Machine-learning estimates, not calculations

Task: estimate the ML-estimated hybrid DFT (HSE06) result for Bi migration by the interstitial mechanism in GaAs (F-43m) (zinc-blende, charge +1).
Answer: migration barrier 1.04 eV

Q: What does estimated DFT (r2SCAN) give for Ga migration by the vacancy mechanism in ZrN (Fm-3m) (rock-salt, on Zr's site, paired with a vacancy of Zr)?
A: The migration barrier is 3.72 eV.

Q: What does estimated hybrid DFT (HSE06) give for interstitial P (P_{i}) diffusion in hafnium(IV) silicate (I41/amd) (zircon-type, +1 charge state)?
A: The migration barrier is 1.18 eV.

Task: estimate the ML-estimated hybrid DFT (HSE06) result for Ga migration by the interstitial mechanism in LiTaO3 (R3c) (rhombohedral, charge +1).
Answer: migration barrier 0.94 eV